Output of a DFT surrogate for known or invented materials

We ran ML-r2SCAN+rVV10 with HSE06 band edges on the Cu2ZnGeTe4(001)/Ge(100) heterointerface and found that its ΔEc (film relative to the substrate) is -0.51 eV. We ran ML-r2SCAN+rVV10 with HSE06 band edges on the TmN(100)/CdZnTe2(001) [zincblende (100)] heterointerface (remark: 4f levels left out) and found that its ΔEc (film relative to the substrate) is -0.85 eV. We ran ML-r2SCAN+rVV10 with HSE06 band edges on the Li2CN2(101)/CaMg2N2(10-11) heterointerface, fit 2 and found that its ΔEc (film relative to the substrate) is -0.25 eV. When R-3m TlBiS2(10-14) on R-3m BaTiF6(11-20) is calculated with ML-r2SCAN+rVV10 with HSE06 band edges, the ΔEc (film relative to the substrate) is -0.52 eV. We ran ML-r2SCAN+rVV10 with HSE06 band edges on Fm-3m Mg2Si(110) on I-42d CuBS2(101) and found that its ΔEc (film relative to the substrate) is -1.15 eV. When the SrSb2O6(10-11)/InSbS3(001) heterointerface is calculated with ML-r2SCAN+rVV10 with HSE06 band edges, the ΔEc (film relative to the substrate) is 0.40 eV. We ran ML-r2SCAN+rVV10 with HSE06 band edges on the Ba3In2O6(001)/LiF(100) heterointerface and found that its ΔEc (film relative to the substrate) is -5.64 eV. We ran ML-r2SCAN+rVV10 with HSE06 band edges on the Ca3WO6(10-1)/Sm2O2Te(101) heterointerface (remark: 4f levels left out) and found that its ΔEc (film relative to the substrate) is -0.31 eV.